compound, space group, case, functional, remark, result
Si56H37N7 glass (density 2.247 g/cm³), -, -, ML-r2SCAN+rVV10, a learned potential made the glass, average nearest-neighbor bond length 2.21 Å
LaAgSnSe3, "P2_1/m, #11", "Vac_Sn defect, under the most favorable growth conditions for the defect", ML-r2SCAN+rVV10 with HSE06 band edges, further charges may be stable, defect formation energy of the -1 charge state for EF at the valence band edge 1.5 eV
Tl2CdSnO4, I-42m, -, ML-r2SCAN with spin–orbit coupling, -, CB spin splitting 1 meV
ScTi2Cu4Ge4, "Immm, #71", -, ML-r2SCAN meta-GGA, -, plasma frequency along the direction where it is lowest 2.2 eV
CoH4Br3N, P-1, -, ML-HSE06 hybrid DFT, -, electronic zero-frequency reflectivity R(0) 0.08
Pb2Sb2S5, "Pnma, #62", (0 1 0) facet, ML-r2SCAN+rVV10, -, estimated surface band gap 1.2 eV
YHf2F11, "Ibam, #72", -, ML-r2SCAN meta-GGA, -, energy distance from the lowest conduction band to the next 0.0 eV
AgGaSe2, "I-42d, #122", "Mg_Ga defect, under the most favorable growth conditions for the defect", ML-r2SCAN+rVV10 with HSE06 band edges, further charges may be stable, defect formation energy of the -1 charge state for EF at the valence band edge 1.0 eV
Zr9Be8PbSi8Bi, P3m1, -, ML-DFT (PBEsol), -, net magnetic moment μ 0.00 Bohr magnetons per atom
TaRh5Au2, I4/mmm, -, ML-r2SCAN meta-GGA, -, negative ratio of transverse to axial strain 0.31
Mg7NiGe14Ir8Ru14, "P4mm, #99", -, ML-r2SCAN meta-GGA, -, ε2^inter(1.5 eV) 20
Na2RuF6, Pc, at 300 K, ML-r2SCAN meta-GGA, -, percentage share of four-phonon interactions in the scattering of heat-conducting phonons 20
ScMnGaSeS3, "P1, #1", -, ML-r2SCAN meta-GGA, -, B/G 2.2
HfSnC2, "Pna2_1, #33", -, ML-r2SCAN meta-GGA, -, estimated hydrostatic deformation potential of the gap (dE_g/dlnV) -1.7 eV
MgSb2O6(100) covered by hexagonal Co(0001), -, -, ML-r2SCAN+rVV10 with HSE06 band edges, this method failed a lab check, p-type SBH 3.2 eV
CaGa2TeO6, "R3m, #160", -, ML-r2SCAN meta-GGA, -, ionic dielectric constant ε_ion 11
Mg2WSe4, "P-1, #2", temp. 300 K, ML-r2SCAN meta-GGA, -, phononic part of the thermal conductivity 3.0 W m-1 K-1
ScNiC, P42/mmc, -, ML-r2SCAN meta-GGA, -, 400–700 nm absorption cross section per volume of a sphere in water in the small-particle limit 18 μm²/μm³
Rh3Ir2Pt, "P4/mmm, #123", -, ML-r2SCAN meta-GGA, -, minimum unscreened ħω_p over polarizations 7.1 eV
Rh3Al2Ge4, "P31m, #157", -, ML-r2SCAN meta-GGA, -, density of states at the Fermi level 0.27 per eV per atom
ScAl3Ga3BN8, "P-1, #2", Ti_Al defect, ML-HSE06 hybrid DFT, further charges may be stable, transition level ε(0/1-) measured down from the CBM 0.3 eV
GaAgSb4Rh6O2, "Cmm2, #35", -, ML-DFT (PBEsol), -, net magnetic moment μ 0.00 Bohr magnetons per atom
GaBiSb3Te4Pd5, "C2, #5", -, ML-r2SCAN meta-GGA, -, Re(ε) at 633 nm -3
YAlIrO6, "P-31c, #163", -, ML-r2SCAN meta-GGA, -, in-plane electron effective mass m*ab 2.6 m_0